Machine-learning estimates for real and hypothetical materials (not calculations):

[an ML model of a dielectric-dependent hybrid + spin-orbit coupling] KTaO3/KTa0.25Nb0.75O3 on a (001) KTaO3 substrate (remark: this method failed a lab check): hole barrier from the first layer into the second = -0.2 eV
[an ML model of a dielectric-dependent hybrid + spin-orbit coupling] KTa0.5Nb0.5O3/PbZrO3 on a (001) Ba0.5Sr0.5ZrO3 substrate (remark: this method failed a lab check): hole barrier from the first layer into the second = -0.5 eV
[an ML model of a dielectric-dependent hybrid + spin-orbit coupling] K0.5Na0.5TaO3/SrZr0.25Ti0.75O3 on a (001) LaScO3 substrate (remark: this method failed a lab check): hole barrier from the first layer into the second = -0.1 eV
[an ML model of a dielectric-dependent hybrid + spin-orbit coupling] PbZr0.5Sn0.5O3/LaLuO3 on a (001) BiScO3 substrate (remark: this method failed a lab check): hole barrier from the first layer into the second = 0.1 eV
[an ML model of a dielectric-dependent hybrid + spin-orbit coupling] YInO3/LaSc0.75Lu0.25O3 on a (001) LaSc0.25In0.75O3 substrate (remark: this method failed a lab check): hole barrier from the first layer into the second = 0.0 eV
[an ML model of a dielectric-dependent hybrid + spin-orbit coupling] KTaO3/Sr0.5Pb0.5HfO3 on PbZrO3(001) (remark: this method failed a lab check): hole barrier from the first layer into the second = -0.6 eV
[an ML model of a dielectric-dependent hybrid + spin-orbit coupling] BiGaO3/LaAl0.5Ga0.5O3 on LaAl0.75Sc0.25O3(001) (remark: this method failed a lab check): hole barrier from the first layer into the second = 1.1 eV
[an ML model of a dielectric-dependent hybrid + spin-orbit coupling] β-Al0.5In0.5GaO3/β-AlGaO3 on a (010) β-Al0.25In0.5Ga1.25O3 substrate (remark: this method failed a lab check): hole barrier from the first layer into the second = 0.2 eV